Surrogate-model predictions

Crystal	Symmetry	Case	Method	Remark	Result
polar orthorhombic HfO2	-	substitutional Mn on the Hf site directly beside a single Al atom replacing Hf	ML-HSE06	shallow levels aren't counted	transition level below conduction band (-2/-3) 2.77 eV
SiC	P63mc	-1 state of Hf_Si–V_Si pair, 4H	ML-predicted r2SCAN	-	rate-limiting migration barrier 3.78 eV